ML-r2SCAN+rVV10 gives one copper and one antimony atom with their lattice sites swapped in CuLaSb2 (space group P4/nmm, #129) (charge: 0) an energy to exchange two nearby atoms of 2.9 eV.
ML-r2SCAN+U predicts that Al2Ru(CO3)2 (space group C2/m) (at 300 K) has an isotopically pure lattice thermal conductivity of 19 W/(m K).
ML-HSE06 gives a Mo-site vacancy (V_Mo) in MoWSe2S2 (space group P-6m2, #187) (remark: further charges may be stable) a transition level above valence band (0/-1) of 0.7 eV.
ML-r2SCAN gives C5A3 (Al6Ca5O14) an energy of formation of -3.3 eV per atom.
ML-r2SCAN predicts that Mg2TiGa2SiN6 (space group Cc) has an electronic permittivity by r2SCAN of 5.2.
ML-r2SCAN gives IrSrSi (001) (space group Cmce, #64) a work function of 2.7 eV.
ML-PBEsol predicts that the (111) surface of CeIrSiN (space group P4/nmm) has a surface energy of 1.6 J/m².
ML-HSE06 gives Si substituting for Mg (Si_Mg) in SnMg2GeN4 (space group Pmn21, #31) (remark: further charges may be stable) a transition level above valence band (0/-1) of 3.1 eV.
ML-r2SCAN+rVV10 gives two-layer NbFeTe2 (remark: this method failed a lab check) a work of separation of 0.36 J/m².
ML-r2SCAN with HSE06 band edges predicts that the Te self-interstitial (Te_i) in Cd3Ba2Te5 (space group P-4n2, #118) (defect formation energy minimized over growth conditions) (remark: further charges may be stable) has a formation energy with Fermi level in mid gap of 1.1 eV.
ML-r2SCAN+rVV10 gives TlMg6Te5H4I3 (space group P21, #4) a static permittivity of 9.
ML-r2SCAN and HSE06 predicts that Be4Sr3Si4B4O21 (space group P21, #4) has an electronic permittivity of 2.8.
ML-r2SCAN+rVV10 predicts that I-42m Zr3GeO8 (001) covered by Pm-3m NbRh3 (100) (remark: this method failed a lab check) has a work of separation of 2.8 J/m².
ML-r2SCAN with HSE06 band edges gives Cl substituting for O (Cl_O) in As2O5 (space group P212121, #19) (remark: further charges may be stable) a transition level above valence band (0/-1) of 3.3 eV.
ML-r2SCAN+rVV10 gives Fm-3m PbS (111) covered by Pm-3m NbIr3 (111) (remark: this method failed a lab check) a work of separation of 1.4 J/m².
ML-r2SCAN predicts that Sn2IF3 (space group C2221, #20) has a static permittivity of 28.